Machine-learning estimates, not calculations

With estimated r2SCAN+rVV10, we obtain for a cubic LaPb3(111)/rhombohedral Sb(0001) stack a work of separation (WoS) of 0.62 J m⁻².
With estimated r2SCAN+rVV10, we obtain for a monoclinic Pt3Si(11-1)/cubic GaAs(110) stack (remark: this method failed a lab check: work of separation) a work of separation (WoS) of 1.86 J m⁻².
With estimated r2SCAN+rVV10, we obtain for Fm-3m Au(110) on R-3m LiRhO2(10-14) (remark: this method failed a lab check: work of separation) a work of separation (WoS) of 1.42 J m⁻².
With estimated r2SCAN+rVV10, we obtain for a cubic PbTiO3(100)/trigonal MgBr2(0001) stack a work of separation (WoS) of 0.35 J m⁻².